Estimates for ideal, clean interfaces

- Pa3̄ magnesium ditelluride (100)/F4̄3m lithium zinc nitride (100) interface: ML-estimated r²SCAN+rVV10 ideal work of separation 0.57 J/m2
- P6/mmm zirconium diboride (101̄1)/I4̄2d silica(101) interface: ML-estimated r²SCAN+rVV10 (remark: this method failed a lab check: work of separation) ideal work of separation 2.35 J/m2
- P6₃/mmc Ti₂AlC(0001)/R3̄ MgPSe₃(0001) interface: ML-estimated r²SCAN+rVV10 (remark: this method failed a lab check: work of separation) ideal work of separation 3.26 J/m2
- P63/mmc Mg(10-11) on P4/nmm LaCuOSe(100): ML-estimated r²SCAN+rVV10 (remark: this method failed a lab check: work of separation) ideal work of separation 0.99 J/m2
- Pm3̄m Cu₃Au(110)/I4/mcm cobalt distannide (110) interface: ML-estimated r²SCAN+rVV10 ideal work of separation 2.31 J/m2
- P4/mmm NbIr(101)/I4/m Nb₄N₅(100) interface: ML-estimated r²SCAN+rVV10 ideal work of separation 2.72 J/m2
- P6₃/mmc titanium(0001)/Pnma zirconium monogermanide (110) interface: ML-estimated r²SCAN+rVV10 ideal work of separation 3.28 J/m2
- I4₁/amd hafnium silicate (100)/P2₁/c Ag₂SiS₃(101̄) interface: ML-estimated r²SCAN+rVV10 ideal work of separation 0.32 J/m2
- P6₃mc aluminum nitride (101̄0)/Cmcm indium(I) iodide (001) interface: ML-estimated r²SCAN+rVV10 ideal work of separation 0.85 J/m2
- Cmcm Zr3AlN(021) on P4/mmm FePd(101): ML-estimated r²SCAN+rVV10 ideal work of separation 3.79 J/m2
- Cmcm scandium monogermanide (111)/F4̄3m zinc sulfide (100) interface: ML-estimated r²SCAN+rVV10 (remark: this method failed a lab check: work of separation) ideal work of separation 1.02 J/m2
- Pnma ZrPtGe(001)/I4/mmm indium(110) interface: ML-estimated r²SCAN+rVV10 ideal work of separation 2.23 J/m2
- Pm3̄m LiTl(111)/P6/mmm yttrium disilicide (101̄0) interface: ML-estimated r²SCAN+rVV10 ideal work of separation 1.21 J/m2
- P3̄m1 CaMg₂As₂(101̄1)/Pmn2₁ Cu₂HgSiSe₄(010) interface: ML-estimated r²SCAN+rVV10 ideal work of separation 0.51 J/m2
- I4/m Ti₅Te₄(100)/Fm3̄m thorium(100) interface: ML-estimated r²SCAN+rVV10 ideal work of separation 1.31 J/m2
- P6₃/mmc technetium(101̄0)/C2/c bismuth dioxide (100) interface: ML-estimated r²SCAN+rVV10 (remark: this method failed a lab check: work of separation) ideal work of separation 2.59 J/m2
- F4̄3m copper(I) bromide (110)/F4̄3m indium phosphide (100) interface: ML-estimated r²SCAN+rVV10 ideal work of separation 1.06 J/m2
- P3̄m1 neodymium oxyselenide (0001)/Fm3̄m zirconia(111) interface: ML-estimated r²SCAN+rVV10 ideal work of separation 1.64 J/m2
- Pm3̄m trinickel silicide (110)/P4/mcc niobium tetratelluride (100) interface: ML-estimated r²SCAN+rVV10 ideal work of separation 2.04 J/m2
- Pbcm CaNb₂O₄(010)/R3̄ calcium hexafluoroplatinate (112̄0) interface: ML-estimated r²SCAN+rVV10 ideal work of separation 2.97 J/m2
- Pm-3m HfIr3(111) on P63/mmc Nb2AlC(0001): ML-estimated r²SCAN+rVV10 ideal work of separation 5.88 J/m2
- F-43m ZnS(110) on Fm-3m K2Pt(110): ML-estimated r²SCAN+rVV10 ideal work of separation 0.84 J/m2
- P6/mmm NbB2(0001) on P4/nmm LaOF(101): ML-estimated r²SCAN+rVV10 (remark: this method failed a lab check: work of separation) ideal work of separation 1.4 J/m2
- P6₃/mmc PtSn(101̄0)/C2/m magnesium metavanadate (101̄) interface: ML-estimated r²SCAN+rVV10 (remark: this method failed a lab check: work of separation) ideal work of separation 0.6 J/m2
- C2/m arsenic telluride (001)/Fm3̄m manganese selenide (100) interface: ML-estimated r²SCAN+rVV10 ideal work of separation 0.51 J/m2
- Cmcm ZrSi(111) on F-43m SiC(110): ML-estimated r²SCAN+rVV10 (remark: this method failed a lab check: work of separation) ideal work of separation 2.61 J/m2
- Fm-3m ScB12(100) on Fd-3m Si(100): ML-estimated r²SCAN+rVV10 (remark: this method failed a lab check: work of separation) ideal work of separation 2.6 J/m2
- P4₂/mnm molybdenum dioxide (100)/P6₃/mmc tungsten disulfide (0001) interface: ML-estimated r²SCAN+rVV10 (remark: this method failed a lab check: work of separation) ideal work of separation 0.24 J/m2
- Fm3̄m lanthanum monosulfide (100)/Fm3̄m vanadium dihydride (110) interface: ML-estimated r²SCAN+rVV10 ideal work of separation 1.43 J/m2
- R-3m Ba3Nb2O8(01-12) on R-3m NaHoS2(10-14): ML-estimated r²SCAN+rVV10 ideal work of separation 0.8 J/m2
- P4₂/mnm titanium dioxide (100)/P4/nmm praseodymium oxyiodide (001) interface: ML-estimated r²SCAN+rVV10 ideal work of separation 0.22 J/m2
- P6̄2m palladium silicide (101̄0)/P2/c zinc tungstate (111) interface: ML-estimated r²SCAN+rVV10 (remark: this method failed a lab check: work of separation) ideal work of separation 1.21 J/m2